compound, symmetry, case, method, migration barrier [eV]
gold gallium sulfide Au3GaS6, Ia-3, "S vacancy diffusion, ion charge: -2, path: the easiest", ML-HSE06 on a learned potential's paths, 1.02
magnesium scandium oxide MgSc2O5, Cmcm, "Mg vacancy diffusion, ion charge: 2, path: the easiest", ML-r2SCAN+U on a learned potential's paths, 1.29
NbGaSn2 intermetallic, I-42d, "Sn interstitial migration, path: the easiest", ML-r2SCAN on a learned potential's paths, 0.27
LaN2Si2, P-3m1, "N interstitial migration, path: the easiest", ML-r2SCAN on a learned potential's paths, 1.25
cesium cadmium mercury fluoride Cs2CdHgF6, Pm-3m, "F vacancy diffusion, ion charge: -1, path: the easiest", ML-HSE06 on a learned potential's paths, 0.35
lutetium silver telluride LuAgTe2, P-421m, "Lu vacancy diffusion, ion charge: 3, path: the easiest", ML-r2SCAN on a learned potential's paths, 1.47
BiAmTe2Se, R-3m, "Bi vacancy diffusion, ion charge: 3, path: the easiest", ML-r2SCAN+rVV10 on a learned potential's paths, 1.33
sodium indium tin selenide NaInSnSe4, I-4, "In interstitial migration, ion charge: 1, path: the easiest", ML-r2SCAN+rVV10 on a learned potential's paths, 0.69
sodium beryllium oxide Na6BeO4, P63mc, "O interstitial migration, ion charge: 2, path: the easiest", ML-r2SCAN on a learned potential's paths, 0.83
HP2O3, P1, "O interstitial migration, ion charge: -2, path: the easiest", ML-HSE06 on a learned potential's paths, 0.66
Ho2Li2B2TeO10, P21/c, "Li interstitial migration, ion charge: 1, path: the easiest", ML-HSE06 on a learned potential's paths, 0.34
titanium nitride Ti3N2, Immm, "N vacancy diffusion, path: the easiest", ML-r2SCAN on a learned potential's paths, 3.21
TiTaIr2 intermetallic, P-3m1, "Ir vacancy diffusion, path: the easiest", ML-r2SCAN on a learned potential's paths, 2.14
LiHg6BSe2S6, Pnn2, "Li migration by the vacancy mechanism, charge: 1, path: the easiest", ML-r2SCAN on a learned potential's paths, 0.82
Nd2Li6B3Sb3O18, R-3, "Li interstitial migration, ion charge: 2, path: the easiest", ML-r2SCAN+rVV10 on a learned potential's paths, 0.62
Sc5Cu4Ag, P4/mmm, "Ag migration by the vacancy mechanism, path: the easiest", ML-r2SCAN on a learned potential's paths, 0.92
zirconium niobium carbide Zr3NbC2, R-3m, "Zr vacancy diffusion, path: the easiest", ML-r2SCAN on a learned potential's paths, 2.52
Ga3SiS2, P-3m1, "S migration by the vacancy mechanism, path: the easiest", ML-r2SCAN on a learned potential's paths, 1.46
ZrRuZnSn intermetallic, F-43m, "Zn interstitial migration, path: the easiest", ML-HSE06 on a learned potential's paths, 0.30
magnesium arsenide MgAs2, P21/c, "Mg vacancy diffusion, path: the easiest", ML-HSE06 on a learned potential's paths, 0.74
Li2BON, Pmmn, "N vacancy diffusion, ion charge: 2, path: the easiest", ML-HSE06 on a learned potential's paths, 1.70
lutetium vanadium oxide LuVO4, I41/amd, "Lu vacancy diffusion, ion charge: 3, path: the easiest", ML-HSE06 on a learned potential's paths, 2.35
TaGa3 intermetallic, Pm-3m, "Ga vacancy diffusion, path: the easiest", ML-r2SCAN on a learned potential's paths, 0.68
cadmium zinc selenide CdZn7Se8, F-43m, "Zn vacancy diffusion, ion charge: 2, path: the easiest", ML-r2SCAN on a learned potential's paths, 1.25